Estimates, from a fitted model

For each compound: ML-estimated H_V [gigapascals]; ML-estimated formation enthalpy [eV/atom]
Eu₃Al₅S₁₂ [Ia3̄d]: 3.7 -1.71
HoO₁₂: 2.0 -0.53
Ge₂W₃: 9 0.02
Zr₀.₉Fe₆Sn₅.₇Mg₀.₃: 6.3 -0.14
CuAs₂ [P2₁/c]: 4.8 -0.08
Ir₀.₉₃Ni₀.₀₃Cu₀.₀₁Te₁.₉₈S₀.₀₃₈₄O₀.₀₀₁₆Bi₀.₀₁ [P3̄m1]: 2.0 -0.28
Ti₂BiS: 3.4 -0.96
CrGe₂Pt₂: 4.4 -0.37
Ba2YSbSe6: 2.0 -1.58
Bi₁₂Se: 0.31 -0.03
CaSc2Si2 [I4/mmm]: 5.7 -0.77
Ho2Nb15InGe11: 7.5 -0.53
TiCuZr: 3.1 -0.12
I₂O₇: 3.0 -0.14
BeGeP₂: 12 -0.36
Pt₀.₂₅Zr₀.₇₅B₂ [P6/mmm]: 20 -0.88
CeN₂: 12 -1.33
FeCaNiCo: 3.1 -0.07
Co₃H₂: 6.7 -0.01
TlHg₂Se₂: 0.52 -0.26
BGa₂S: 4.6 -0.34
Bi2.92Pb0.02Te1.01Se1.73S0.3008O0.0192 [P-3m1]: 0.9 -0.28
Ge₃Te₄: 1.4 -0.12
TmMnFeCuOs: 5.9 -0.18
Mn2.6068Er0.0532Pd5B2: 5.4 -0.41
Si₀.₉₉O₀.₀₁ [Fd3̄m]: 10 -0.07
IrAs3O9: 9 -1.25
EuGdAgS3: 1.8 -1.84
Ru₅B₃: 13 -0.23
MnH₁₂PtBr₆O₆: 1.1 -0.91
NbSiSnB: 7.1 -0.33
Ta₀.₅₄Nb₀.₄₉Se₂ [P6̄m2]: 3.1 -0.95